Surrogate-model predictions

| compound | functional | remark | work of separation [J/m2] |
|---|---|---|---|
| Rb2Te(110) [Fm-3m]/SrS2(112) [I4/mcm] stack | ML-estimated r²SCAN+rVV10 | - | 0.75 |
| Ni(100) [Fm-3m]/ScB2(11-20) [P6/mmm] stack | ML-estimated r²SCAN+rVV10 | - | 4.22 |
| LaMg2(100) [Fd-3m]/CdZnTe2(001) [P-4m2] [zincblende (100)] stack | ML-estimated r²SCAN+rVV10 | this method failed a lab check: work of separation | 1.81 |
| V(110) [Im-3m]/KErS2(0001) [R-3m] stack | ML-estimated r²SCAN+rVV10 | this method failed a lab check: work of separation | 0.36 |
| NiS(11-20) [R3m]/ZnGeN2(010) [Pna2_1] stack | ML-estimated r²SCAN+rVV10 | this method failed a lab check: work of separation | 1.51 |
| P63/mmc Ti3SiC2(0001) on Pa-3 RuTe2(111) | ML-estimated r²SCAN+rVV10 | this method failed a lab check: work of separation | 3.38 |
| SrAgP(10-14) [P6_3/mmc]/Na3OCl(100) [Pm-3m] stack | ML-estimated r²SCAN+rVV10 | - | 0.95 |
| SnO2(101) [P4_2/mnm]/SrMg2Sb2(10-11) [P-3m1] stack | ML-estimated r²SCAN+rVV10 | - | 1.45 |
| DyH2(110) [Fm-3m]/BiNbO4(010) [Pnna] stack | ML-estimated r²SCAN+rVV10 | this method failed a lab check: work of separation | 1.66 |
| HfSiO4(100) [I4_1/amd]/SrUO4(01-12) [R-3m] stack | ML-estimated r²SCAN+rVV10 | - | 1 |
| NbP(001) [I4_1md]/RuAl2(001) [Fddd] stack | ML-estimated r²SCAN+rVV10 | this method failed a lab check: work of separation | 3.91 |
| P6222 TaGe2(0001) on Cmcm Ca3VN3(010) | ML-estimated r²SCAN+rVV10 | this method failed a lab check: work of separation | 1.77 |